Predictions of a model fitted to DFT for known or invented materials:

ML-r2SCAN with HSE06 band edges run on scandium orthotantalate (P2/c, #13), gold replacing oxygen, in the growth that favours it most (remark: further charges may be stable) finished: formation energy with Fermi level at valence band top (charge 0) = 3.9 eV